Approximate values from a learned model for known or invented materials (not first-principles results).

Formula	Space group	Method	Predicted band gap [eV]
Rb2NaLiSe2	C2/m	ML-HSE06	3.02
Li$_8$N$_2$Te	No. 109	ML-GW (G₀W₀@r2SCAN)	3.95
Rb$_{12}$GaGe$_4$NbS$_{18}$	No. 8	ML-GW (G₀W₀@r2SCAN)	3.62
Ca$_3$HgTe$_4$	No. 215	ML-DD-r2SCANH with spin-orbit coupling	2.51
Ba2WN3	Cmce	ML-HSE06	0.00
YLu$_2$Au$_3$S$_6$	No. 190	an ML model of an optimally tuned hybrid with spin-orbit coupling	3.13
SrZrPa$_2$MnSe$_9$	No. 6	ML-HSE06+D3	1.05
Ca$_7$MgSn$_{16}$O$_{40}$	No. 1	ML-HSE06	3.87